| Formula | Space group | System | Functional | Surface energy σ [J/m²] |
|---|---|---|---|---|
| LaRu2Pd2 | I4/mmm | (116) surface | ML-r2SCAN | 1.5 |
| BiSn3InHg (10-10) | P-6 | - | ML-LDA | 0.5 |
| Cu5ZnPt2O8 | Pcca | (121) surface | ML-r2SCAN+rVV10 | 1.4 |
| Hf17Cd12 | I-43m | (100) surface | ML-r2SCAN | 1.5 |
| Sc4SeS3 (01-12) | P-3 | - | ML-r2SCAN+rVV10 | 0.8 |
| Ca2K2Ge2O7 (10-11) | P-31m | - | ML-r2SCAN | 0.9 |
| In2WO6 | Aea2 | (111) surface | ML-r2SCAN | 0.9 |
| Ca5Al6O14 | Cmc21 | (150) surface | ML-r2SCAN | 1.4 |
| Zn3Ru (101) | I4/mmm | - | ML-r2SCAN | 1.7 |
| Ga4CaSr (0001) | P6/mmm | - | ML-r2SCAN+rVV10 | 1.1 |
| AlI3Cl6 (100) | C2/c | - | ML-r2SCAN+rVV10 | 0.1 |
| RhHo2Si3 (11-20) | P63/mmc | - | ML-r2SCAN | 1.6 |
| Bi2PdK2 (103) | Cmcm | - | ML-r2SCAN+rVV10 | 0.4 |
| SnPdSe2 (010) | Pmn21 | - | ML-r2SCAN | 0.3 |
| K3PS4 | Pnma | (001) surface | ML-r2SCAN | 0.2 |
| ReCd3Mn8S12 (010) | P1 | - | ML-r2SCAN | 0.5 |
| RbTeSe3 (001) | P21/c | - | ML-r2SCAN+rVV10 | 0.2 |
| Al4Si3O12 (001) | P-1 | - | ML-r2SCAN | 1.0 |
| Y3C2Au | P63/mmc | (10-12) surface | ML-r2SCAN | 1.1 |
| ZrMn2Si2 | I4/mmm | (001) surface | ML-r2SCAN | 2.2 |
| FeMn4BaGe2Sb (100) | P4/nmm | - | ML-r2SCAN | 1.0 |
| Ti4Fe6O15 (001) | P-1 | - | ML-r2SCAN+U | 1.0 |
| Pt3Ni2 (151) | Fdd2 | - | ML-r2SCAN | 1.8 |
| Cu3Hf (10-11) | R-3m | - | ML-r2SCAN | 1.9 |
| Al5SnSb3Te | C2221 | (011) surface | ML-r2SCAN+rVV10 | 0.7 |
| Na3Mg2PaTe6 | C2/m | (100) surface | ML-r2SCAN+rVV10 | 0.4 |
| NiTaSb2 (110) | I4/mmm | - | ML-PBEsol | 0.8 |
| TiTe2O8 (011) | P-1 | - | ML-r2SCAN | 1.0 |
| Co4Rh5Ge (101) | C2/m | - | ML-r2SCAN | 2.0 |
| CdBeGe2P4 (100) | I-4 | - | ML-r2SCAN | 0.8 |
| PdBe2Se3 (101) | P42/mmc | - | ML-r2SCAN+rVV10 | 0.8 |
| CoCr2C (20-21) | P63/mmc | - | ML-r2SCAN | 2.4 |